Predictions of a model fitted to DFT for real and hypothetical materials (not first-principles results).

BaMn2As2 in I4/mmm, neutral As vacancy, As-rich
functional: ML-r²SCAN
E_f: 3.62 eV

Sn3O2Br2 in P2_1/m, no. 11, neutral O-site vacancy, oxygen-rich environment
functional: ML-r2SCAN+rVV10
E_f: 4.10 eV

CaTe3P4 in P63/mmc, neutral P vacancy, P-rich
functional: ML-r²SCAN
E_f: 0.47 eV

RhAl2Ac3O9 in P-3m1, no. 164, neutral O-site vacancy, oxygen-rich environment
functional: ML-r²SCAN
E_f: 4.54 eV